Estimated by a model fitted to DFT

Crystal	Space group	Case	Theory	Remark	Result
Cu2O	Pn-3m	Be on Cu's site next to Ti on Cu's site	estimated HSE06 hybrid DFT	shallow levels aren't counted	E(+/0) - E_VBM 1.34 eV
α-Al₂O₃	R3̄c	O vacancy next to Li at an interstitial site (V_O–Liᵢ)	estimated HSE06 hybrid DFT	-	complex binding energy ((V_O–Liᵢ)³⁺ from V_O²⁺ + Liᵢ⁺, positive means attraction) -0.47 eV